Estimates, from a fitted model

Columns: ML-estimated shear modulus [GPa]; ML-estimated formation enthalpy per atom [eV/atom]; ML-estimated thermal conductivity [W m⁻¹ K⁻¹]; ML-estimated bulk modulus [GPa]; ML-estimated highest phonon frequency [cm⁻¹]
Zn3Ge = 28 0.00 49 72 200
Zn0.25Co0.75C0.98 = 90 0.13 15 210 1000
Ti6CoBC4 = 150 -0.89 16 210 750
O0.5658Mn0.3772B = 100 -1.33 18 170 1100
ZnMg(SiO3)2 = 77 -2.94 4.9 130 1100
Ba2Ga2P4Sr = 30 -1.01 1.2 47 350
AsFe3 = 49 -0.13 8 120 300
La2SrAl2O7 = 100 -3.62 3.9 160 740